## IrNb6Sn (Pm-3)
ML-r2SCAN results
C44: 67 GPa